These calculated values have been blurred a little, so none is exact.

For a system consisting of a Sc dopant on a Hf site next to the O vacancy in baddeleyite-type HfO₂, the approximate r²SCAN lowest energy found relative to the nearest pair (charge +1, 3.57 Å apart) is 0.37 eV.
For Ti migration by the interstitial mechanism in HfSiO4 (I41/amd, zircon-type, charge +4) (remark: r2SCAN's barrier changed by +0.55 eV from the smaller supercell to the larger, so it may not be converged in the cell's size), the migration barrier (along [0 0 1]) expected from approximate r²SCAN is 1.5 eV.
In approximate r²SCAN, the shift of the band offsets (In0.5Al0.5As less In0.5Ga0.5As) associated with nitrogen occupying the arsenic site at the boundary between the In₀.₅Al₀.₅As layer and the underlying In₀.₅Ga₀.₅As(001) (impurity sheet density 1.44×10¹⁴ cm⁻²) is about 0.00 eV.
When a Si dopant on a Hf site next to a Sr dopant on a Hf site in monoclinic HfO₂ (P2₁/c, No. 14) (remark: the host may rearrange around Si_Hf–Sr_Hf(+1); a lower state of Si_Hf–Sr_Hf(+1) may be missing; the host may rearrange around Si_Hf–Sr_Hf(0)) is treated with approximate HSE06, the transition level above valence band (+1/0) is 0.03 eV.
The value we adopt for the approximate r²SCAN+rVV10 with HSE06 band edges valence offset (film less substrate) of Pnma CaMnO3(001) on P3121 Te(10-10) is about -2.25 eV.
With the approximate r²SCAN functional, the migration barrier (in all three dimensions) for F diffusing interstitially in zinc-blende BN (singly negative) (remark: r2SCAN's barrier changed by -0.42 eV from the smaller supercell to the larger, so it may not be converged in the cell's size) works out to about 1.23 eV.
Result for Si on Ge's site next to Y on Ge's site in α-quartz GeO2 (P3121) (remark: Si_Ge–Y_Ge can rearrange into a lower defect; the host may rearrange around Si_Ge–Y_Ge(+1); Y_Ge can rearrange into a lower defect; the host may rearrange around Y_Ge(+1)), approximate PBE0 level, binding energy (positive if they attract) (Si_Ge(0) + Y_Ge(+1) → Si_Ge–Y_Ge(+1)): about 0.25 eV.
We consider an Al dopant on a Si site next to a B dopant on a Si site in 4H-SiC, for which the approximate HSE06 binding energy (positive if they attract) (between neutral defects) is 0.7 eV.
The predicted top of the highest hop in which the guest moves for Pd migration by the vacancy mechanism in Cu (Fm-3m, fcc, on Cu's site, paired with a vacancy of Cu), using approximate r²SCAN, is 1.59 eV.
Method: approximate HSE06; property: partition energy (inside In0.5Al0.5P less inside In0.5Ga0.5P); structure: an interstitial fluorine atom at the interface of In₀.₅Al₀.₅P grown on (001)-oriented In₀.₅Ga₀.₅P (impurity sheet density 1.55×10¹⁴ cm⁻²); value: -0.59 eV.
The energy relative to the main interface site (in place of Sb, in the interior of GaSb) that approximate r²SCAN assigns to sulfur occupying the antimony site at the boundary between the InAs layer and the underlying GaSb(001) (impurity sheet density 1.33×10¹⁴ cm⁻²) is 0.3 eV.
Using approximate HSE06, we find that the transition level above valence band (0/-1) for a B dopant on a Ge site next to the Si vacancy in zinc-blende SiGe (chemically ordered alloy) is 0.15 eV.
Method: approximate r²SCAN+rVV10; property: work of separation; structure: cubic antiperovskite Ca₃PN (110) grown on cubic CdS (110); value: 1.05 J/m².
For a system consisting of the Sn–vacancy pair moving on the Si sublattice in 4H-SiC (net charge 0, unpaired electrons: 2), the approximate HSE06 migration barrier (within the (0 0 1) plane) is about 5.65 eV.
